Calculated results with some random noise added

- 4H-SiC, one O atom in an interstitial position paired with a single Be atom replacing Si at nearest-neighbour distance: approximate HSE06 (remark: Be_Si–O_i can rearrange into a lower defect) binding energy associated with Be_Si(-2) + O_i(0) → Be_Si–O_i(-2) 0.62 eV
- zinc-blende GaAs, O_As-Si_As complex: approximate HSE06 binding energy (positive if they attract) (O_As(+1) + Si_As(-1) → O_As–Si_As(0)) 0.36 eV
- wurtzite AlN in P63mc, vacant Al site beside C substituting for N: approximate HSE06 (remark: C_N–v_Al(+4) can rearrange into a lower defect; C_N–v_Al(+4) may not be converged; C_N–v_Al can rearrange into a lower defect; v_Al can rearrange into a lower defect) binding energy of the complex formed via C_N(+3) + v_Al(+1) → C_N–v_Al(+4) 7.24 eV
- InP in F-43m, +2 state of Mn interstitial, zinc-blende, unpaired electrons: 5: approximate r2SCAN migration barrier (in all three dimensions) 0.76 eV
- wurtzite GaN, vacancy of Ga next to a vacancy of N: approximate HSE06 (remark: a lower state of v_Ga–v_N(+2) may be missing) reaction energy gain for v_Ga(+1) + v_N(+1) → v_Ga–v_N(+2) 1.99 eV
- SnO in P4/nmm, mobile interstitial Hf with charge +2, tetragonal: approximate HSE06 (remark: r2SCAN's barrier changed by +0.37 eV from the smaller supercell to the larger, so it may not be converged in the cell's size; In r2SCAN a form with the displaced host atom further from the guest, or the host further rearranged, lies up to 0.5 eV below the lowest compact form) migration barrier (within the (0 0 1) plane) 2.54 eV
- WSe2 in P63/mmc, 0 state of S_Se + V_Se complex, bulk 2H: approximate r2SCAN migration barrier (within the (0 0 1) plane) 3.15 eV
- alpha-quartz SiO2 in P3221, H_i-O_i complex: approximate HSE06 energy gain upon H_i(+1) + O_i(0) → H_i–O_i(+1) 0.81 eV
- HfZrO4 in Pc, nearest-neighbour pair of La occupying one Zr site and a single Mg atom replacing Hf, an ordered alloy: approximate HSE06 (remark: the host may rearrange around La_Zr–Mg_Hf(+2); the host may rearrange around La_Zr(+1); the host may rearrange around Mg_Hf(+1); a lower state of Mg_Hf(+1) may be missing) binding energy (positive if they attract) (La_Zr(+1) + Mg_Hf(+1) → La_Zr–Mg_Hf(+2)) 0.88 eV
- monoclinic ZrO2, F on O's site next to a vacancy of Zr: approximate HSE06 (remark: the host may rearrange around F_O–v_Zr(0); F_O–v_Zr can rearrange into a lower defect; the host may rearrange around v_Zr(0); v_Zr can rearrange into a lower defect) neutral-state association energy 4.14 eV
- silicon, N at a site normally held by Si immediately neighbouring a single Sb atom replacing Si: approximate HSE06 binding energy (positive if they attract) (Fermi level at the valence band's top) 0.56 eV
- polar orthorhombic HfO2, Mn in interstitial configuration with charge +3, unpaired electrons: 4: approximate r2SCAN (remark: r2SCAN's barrier changed by +0.44 eV from the smaller supercell to the larger, so it may not be converged in the cell's size) migration energy (along [0 0 1]) 2.23 eV
- α-Al2O3, empty O lattice site directly beside a vacant O site: approximate HSE06 binding energy (attraction positive) for v_O(+1) + v_O(+1) → v_O–v_O(+2) 0.41 eV
- MoS2, 0 state of Zr_i, bulk 2H: approximate r2SCAN (remark: In r2SCAN a form with the displaced host atom further from the guest, or the host further rearranged, lies up to 0.3 eV below the lowest compact form) long-range migration barrier (within the (0 0 1) plane) 1.27 eV
- InGaAs2 in P-4m2, interstitial helium diffusion, ordered zinc-blende, charge 0: approximate r2SCAN migration barrier (within the (0 0 1) plane) 0.59 eV
- rutile GeO2, Sn(Ge) diffusing via V(Ge) [-4]: approximate r2SCAN activation energy for migration (along [0 0 1]) 3.01 eV